Predictions of a model fitted to DFT for materials that may not exist (not calculations)

compound	functional	remark	work of separation [J/m²]
P-43m Cu3NbS4(110) on R3c LiTaO3(11-20)	ML-r²SCAN+rVV10	this method failed a lab check	0.9
tetragonal BaWO4(001) with an orthorhombic Ti3B4(001) overlayer	ML-r²SCAN+rVV10	this method failed a lab check	1.5
cubic GaAs(100) with a fcc Au(111) overlayer	ML-r²SCAN+rVV10	this method failed a lab check	1.6
chalcopyrite CuBS2(101) with an orthorhombic GeAsSe(001) overlayer	ML-r²SCAN+rVV10	this method failed a lab check	0.5
Fd-3m ZnGa2O4(110) on F-43m ThNiSn(110)	ML-r²SCAN+rVV10	this method failed a lab check	2.4
oP10-CrB4(101) with a L10 MnPt(001) overlayer	ML-r²SCAN+rVV10	this method failed a lab check	3.9
tetragonal Ag2BaGeS4(110) with a D0a TaNi3(001) overlayer	ML-r²SCAN+rVV10	this method failed a lab check	1.9
sulvanite-type Cu3VSe4(100) with a hexagonal PtSn(10-10) overlayer	ML-r²SCAN+rVV10	this method failed a lab check	0.9
bcc Mo(100) with a cubic NdSe(100) overlayer	ML-r²SCAN+rVV10	this method failed a lab check	2.1
I4/mcm Zr2Ni(110) on P-3m1 Nd2O2S(0001)	ML-r²SCAN+rVV10	this method failed a lab check	2.0
Pnma LaAsTe(001) on Pm-3m SrTiO3(100)	ML-r²SCAN+rVV10	this method failed a lab check	1.3
tetragonal AlInAs2(100) [zincblende (110)] with a β′-NbRu(101) overlayer	ML-r²SCAN+rVV10	this method failed a lab check	2.5